Values estimated by a neural network for possibly hypothetical materials (not first-principles results)

When amorphous Ga0.56Sn0.37Mg0.07O1.65 is calculated with ML-r2SCAN with HSE06's shift (remark: a learned potential made the glass; this method failed a lab check), the estimated Tauc gap is 2.7 eV.
When Li5Mg9V6P12N in No. 194 is calculated with ML-HSE06 hybrid DFT, the estimated band gap is 0.4 eV.
When the vanadium copper tungsten oxide VCuW2O8 in No. 2 is calculated with ML-r2SCAN meta-GGA, the static dielectric constant is 20.
When the lithium magnesium hafnium boride LiMgHfB6 in No. 187 is calculated with ML-r2SCAN meta-GGA, the resistivity at 300 K is 14 μΩ cm.
We ran ML-r2SCAN+rVV10 on monolayer GeSe on Ti(10-11) and found that its unrelaxed work of separation is 5.0 J/m².
When N on Se's site in MgSe in P63mc is calculated with ML-HSE06 hybrid DFT (remark: further charges may be stable), the transition level above valence band (+1/0) is 0.5 eV.
When MgAgAu4Zn2 in R-3m is calculated with ML-r2SCAN meta-GGA, the shear modulus is 22 GPa.
We ran ML-r2SCAN with HSE06's shift on amorphous Si0.76Ti0.24O2 (remark: a learned potential made the glass; this method failed a lab check) and found that its estimated Tauc gap is 4.9 eV.
We ran ML-r2SCAN meta-GGA on a largely disordered Zn3Ca gate electrode on a-Al2O3, with 2 O/nm² at the interface (remark: a learned potential made the glass) and found that its unrelaxed work of separation is 2.5 J/m².
We ran ML-r2SCAN meta-GGA on USn3Ge3Ir7 in No. 2 and found that its plasma frequency is 2.3 eV.
We ran ML-r2SCAN+U on Sr3LaV4O12 in Pm and found that its shear modulus is 98 GPa.
We ran ML-r2SCAN meta-GGA on ThSe in Pm-3m and found that its formation energy is -1.6 eV/atom.